Approximate values from a learned model for possibly hypothetical materials (not calculations)

With ML-r2SCAN, we obtain for PaCd₃ (Pm3̄m, cubic) an enthalpy of formation of -0.07 eV atom⁻¹.